Within ML-HSE06 with spin–orbit coupling, the InP–AlAs1−xSbx (x = 0.8125) heterointerface, (001) orientation, at the in-plane lattice constant of InAs0.625P0.375 (remark: this method failed a lab check) is found to have an electron barrier from InP into AlAs0.1875Sb0.8125 of 0.81 eV.
P on S's site in GeS2 (P42/nmc) was studied in ML-HSE06 (remark: further charges may be stable), where its (0/+) thermodynamic transition level above the valence band edge equals 1.11 eV.
Within ML-r2SCAN+rVV10, melt-quenched amorphous B57Al15H14N14 (density 2.393 g/cm³) (remark: a learned potential made the glass) is found to have an E-modulus of 258 GPa.
Within ML-RPBE, the CdSiSb2(110) surface (I-42d) is found to have a ΔE_NH2* (RPBE) of -0.13 eV.
Within ML-r2SCAN+rVV10, the Ag2SiO3(100) surface (Aem2) is found to have an ionization energy of 5.96 eV.
Ba3Lu2MoO9 (P-3m1) was studied in ML-r2SCAN (remark: without LO-TO splitting), where its highest Γ-point phonon frequency equals 811 cm-1.
Within ML-r2SCAN, PaCoPb (F-43m) (temperature: 300) is found to have a κ_L (avg., isotopically pure, 300 K, r2SCAN-BTE) of 10.1 W/mK.
The (110) surface of Cr2ZrO5 (Cmcm) was studied in ML-r2SCAN+U, where its ionization energy equals 5.34 eV.
TbMg5H13 (P41212) (at 300 K) was studied in ML-r2SCAN, where its lattice thermal conductivity κ_pure of isotopically pure material equals 5.7 W/mK.
Within ML-r2SCAN+rVV10 with HSE06 band edges, rutile IrO2(100)/cubic PbSe(100) (remark: this method failed a lab check) is found to have an n-type barrier height of 0.08 eV.
Within ML-r2SCAN, CaTa2O6 (Pmc21) is found to have a mean linear CTE at 300 K of 7.5 ×10⁻⁶ K⁻¹.
Zn2GeO4 (I-42d) was studied in ML-r2SCAN, quasi-harmonic to first order, where its mean linear thermal expansion coefficient at 300 K from r2SCAN equals 2.7 ×10⁻⁶ K⁻¹.
BaLaNiNbO6 (P1) was studied in ML-r2SCAN, where its predicted band-gap energy equals 2.74 eV.
Within ML-r2SCAN, Ca2Pt (P-62m) is found to have a bulk resistivity at room temperature of 27.2 uOhm cm.
Within ML-r2SCAN, the Pd2Zn(210) surface (Pnma) is found to have a surface energy per unit area of 1.47 J m⁻².
Within ML-r2SCAN+rVV10 with HSE06 band edges, an As substitutional on Cr in CrS2 (P63/mmc) (remark: further charges may be stable) is found to have a (−/0) thermodynamic transition level above the valence band edge of 0.87 eV.
BeAl2SiN4 (I-42m) was studied in ML-r2SCAN, where its optical dielectric constant calculated with r2SCAN equals 4.29.
ErIn7Cu7Te14S2 (Cmm2) (evaluated at temperature T = 300 K) was studied in ML-r2SCAN+rVV10, where its lattice thermal conductivity κ_pure of isotopically pure material equals 2.21 W/mK.
KTi5VSe9S (P3m1) was studied in ML-r2SCAN, where its heat of formation equals -1.36 eV per atom.
Li6CeO5 (Cmcm) was studied in ML-HSE06, where its predicted band-gap energy equals 4.28 eV.
Zr16Si7BC7 (P3m1) was studied in ML-r2SCAN, where its elastic shear modulus equals 103 GPa.
A S substitutional on N in Ca5TiSi7N14 (Pc) was studied in ML-r2SCAN with HSE06 band edges (remark: further charges may be stable), where its (−/0) thermodynamic transition level above the valence band edge equals 3.87 eV.
single-layer GaSe contacted by TiS2 was studied in ML-r2SCAN+rVV10, where its unrelaxed work of adhesion equals 0.25 J m⁻².
Within ML-r2SCAN+rVV10, melt-quenched amorphous 30.6Al2O3–30.6In2O3–38.7SnO2 (mol%) (remark: a learned potential made the glass) is found to have an E-modulus of 126 GPa.